RbBaP12Se3S27 (P3) was studied in ML-r2SCAN+rVV10 shifted to the HSE06 gap, where its refractive index along the c axis at 589 nm equals 2.4. Within ML-r2SCAN shifted to the HSE06 gap, Ge10Bi3P21Se10 (P-1) is found to have a Δn(λ → ∞) of 0.25. Mn3F8(010) surface (Cm) was studied in ML-DFT (r2SCAN), where its predicted electronic band gap of the surface equals 1.0 eV. CaZnAl3 (I4mm) was studied in ML-DFT (r2SCAN), where its r.m.s. Fermi speed equals 9 ×10⁵ m/s.